Within ML-LDA, Sc3CuZn3 (Imm2) is found to have a shear modulus of elasticity of 39.7 GPa.

Within ML-r2SCAN, a (31-3)-oriented monoclinic Pd5RhTe12 surface (C2/m) is found to have a specific surface energy of 0.36 J m⁻².

Within ML-r2SCAN+rVV10 with HSE06 band edges, Fe on Cu's site in CuCo4FeSe8 (F-43m) (remark: further charges may be stable) is found to have a (0/1−) thermodynamic transition level above the valence band edge of 1.05 eV.

Within ML-r2SCAN+rVV10, orthorhombic calcium metaborate (001) on orthorhombic antimony trisulfide (100) (remark: this method failed a lab check) is found to have an interface separation energy of 0.27 J m⁻².

Within ML-r2SCAN, a (01-12)-oriented trigonal Mg12Ti4Te5Se6 surface (P-3m1) is found to have a work function φ of 3.29 eV.

rhombohedral MnCo2Bi5 (R-3m) was studied in ML-r2SCAN, where its formation energy from the elements equals 0.13 eV/atom.

Within ML-r2SCAN+rVV10, monolayer SnS on W(110) is found to have an unrelaxed interfacial cleavage energy of 3.77 J m⁻².

Within ML-HSE06, the point defect Sr(Rb) in cubic RbH (Fm-3m) (remark: further charges may be stable) is found to have a (1+/0) thermodynamic transition level above the valence band edge of 3.88 eV.